Neural-network predictions.

1. glassy 21.7Ta<sub>2</sub>O<sub>5</sub>·36.8SiO<sub>2</sub>·31.6SrO·9.9Y<sub>2</sub>O<sub>3</sub>: ML-r2SCAN (remark: a learned potential made the glass) energy of formation -3.20 eV atom⁻¹
2. NiGaAlO<sub>4</sub> (P4<sub>1</sub>22, tetragonal): ML-r2SCAN hole effective mass 5.1 m_0
3. Ba<sub>3</sub>Ga<sub>2</sub>Sb<sub>4</sub> (C2/c, monoclinic): ML-HSE06 with spin-orbit coupling where it matters, over all directions electron effective mass 0.45 m_0
4. Yb<sub>2</sub>(C<sub>3</sub>H<sub>2</sub>O<sub>6</sub>)<sub>3</sub>·6H<sub>2</sub>O (R32, rhombohedral): ML-r²SCAN+rVV10 bulk elastic modulus 41.7 GPa